Rough figures, taken from calculations and perturbed at random.

As for a nearest-neighbor Sn_Ga–Hᵢ pair in InGaZnO₄ (indium gallium zinc oxide) (P2/m, an ordered alloy), the binding energy E_b (positive = bound) for neutral pair from neutral constituents with approximate hybrid DFT (HSE06) comes out at 0.08 eV.
Using approximate DFT (r2SCAN), we find that the transition level ε(+1/0) measured from the VBM for N on P's site next to Si on In's site in zinc-blende InP (F-43m) (remark: at or just beyond a band edge in HSE06) is about 0.81 eV.
For N migration by the vacancy mechanism in La2O3 (P-3m1, hexagonal, on O's site, paired with a vacancy of O, charge +1), we find the approximate hybrid DFT (HSE06) maximum E_saddle among steps that move the dopant to be 0.9 eV.
Approximate hybrid DFT (HSE06) | a nearest-neighbor Sr_Hf–V_O pair in ferroelectric orthorhombic hafnium(IV) oxide | binding energy E_b (positive = bound) for Sr_Hf⁻² + V_O⁰ -> (Sr_Hf–V_O)⁻² | 0.68 eV
This section concerns Mg in place of Al or Ga at the interface of AlN on GaN(0001) (2.85×10¹⁴ per cm²), whose ΔE_seg (GaN bulk → interface) in approximate DFT (r2SCAN) is -0.07 eV.
System: Al incorporated on Ga or In sites at the In₀.₂₅Ga₀.₇₅N/GaN(0001) heterojunction interface (2.85×10¹⁴ per cm²); functional: approximate hybrid DFT (HSE06); E(Ga site, bulk In₀.₂₅Ga₀.₇₅N) − E(main interface site): about 0.0 eV.
Entry for Zn incorporated on Al or Ga sites at the Al₀.₅Ga₀.₅As/GaAs(001) heterojunction interface (1.56×10¹⁴ per cm²): approximate DFT (r2SCAN) ΔE_seg (Al₀.₅Ga₀.₅As bulk → interface) = about -0.1 eV.
The short answer is that the approximate hybrid DFT (HSE06) E_mig along [0 0 1] for magnesium hopping between interstitial positions in orthorhombic disilicon dinitride oxide (doubly positive) is about 0.43 eV.
For the valence band lineup (AlAs₀.₃₁₂₅Sb₀.₆₈₇₅ measured from In₀.₆₂₅Ga₀.₃₇₅As) for AlSb₀.₆₈₇₅As₀.₃₁₂₅/Ga₀.₃₇₅In₀.₆₂₅As grown on InP(110), the approximate HSE06 + SOC value is 0.23 eV.
[approximate DFT (r2SCAN)] The E_bind of the vacancy-impurity complex (attractive if > 0) for Au migration by the vacancy mechanism in Ta (Im-3m, bcc, on Ta's site, paired with a vacancy of Ta) is about 0.32 eV.
For the transition level ε(0/-1) measured down from the CBM of As on Si's site next to S on O's site in alpha-quartz SiO2 (P3221), approximate hybrid DFT (HSE06) yields about 2.95 eV.
With the approximate DFT (r2SCAN) functional, the three-dimensional diffusion barrier (upper limit) for lithium hopping between interstitial positions in rhombohedral yttrium oxide fluoride (singly positive) (remark: The lowest form's or the saddle's largest moves, in the smaller cell and then in HSE06, add up to over 0.8 Å, so HSE06's value is less sure) works out to 2.66 eV.
The lowest energy found relative to the nearest-neighbour configuration for defects 4.37 Å apart in charge state +1 obtained with approximate DFT (r2SCAN) for B on Al's site next to O on N's site in wurtzite AlN (P63mc) is 0.8 eV.
In the case of a film of Na on CdTe(110) (remark: this method failed a lab check: a barrier's change between two contacts on one III–V crystal; this method failed a lab check: a barrier's change between two nitrides or other such compounds on Si or Ge), the Schottky barrier Φ_p from approximate r2SCAN with HSE06 band edges is about 1.48 eV.
System: a nearest-neighbor Hf_Zr–V_Zr pair in monoclinic zirconium(IV) oxide (remark: Hf_Zr–v_Zr can rearrange into a lower defect); functional: approximate DFT (r2SCAN); metastable transition level ε(-2/-3) measured from the VBM: about 1.14 eV.
